Estimates, from a fitted model

Columns: ML-estimated formation enthalpy [eV/at.]; ML-estimated highest phonon frequency [meV]; ML-estimated Debye temperature Θ_D [K]; ML-estimated average atomic volume [Å³]
PtF (space group I41/amd) -0.65 53.3 190 14.46
CsSn3 -0.27 20.9 136 38.8
Cd2MgO7Zr2 -2.83 85.9 446 12.34
MgPt -0.80 30.7 297 15.41
C5Hf2Zr3 -1.09 71.5 631 12.97
YC3 -0.13 255 425 13.07
Cu3O -0.35 65.6 293 12.55
SmZn2H7O7 -1.64 407 376 9.72
Rb2MnSnCl2F6 -2.62 67.8 235 19.38
BaCrS4 -1.20 62.5 222 24.9
OsTa -0.31 18.5 304 15.85
Ba2P6O17 -2.73 161 366 13.67
Ge2Y -0.66 29.7 282 20.6
Bi0.26In0.74 -0.06 12.8 107 27.9
HfAl1.51Zn1.49 -0.44 39.9 392 16.56
F17Te2Yb3 -3.23 80.6 260 14.49
I5K2LiPt -1.09 31.7 118 36.3
Ge2Ni2Y -0.70 33.6 349 16.02
LiErS2 -2.10 39.7 313 20.3
SrCu2N2 -0.23 84.2 357 13.69
Al0.73Sc0.27N -1.71 97.6 785 11.11
KNb 0.30 32.6 148 37.1
BK3N2 -0.59 207 281 19.65
GaS3Tb -1.65 48.1 292 21.7
Ca3S4Sn -1.91 32.6 349 23.6
Co2Fe5Hf3Pd9 -0.48 29.9 328 14.44
BiLuO3 -2.52 75.9 279 14.73
NbV10Ir3 -0.38 42.2 430 13.98
Mo2N2O11 -1.06 200 290 14.08
Cr16Se7 -0.35 35.4 309 14.90
Au24Y5 -0.43 23.0 189 18.95
Gd2Na2O7Pr2 -3.25 72.6 373 14.89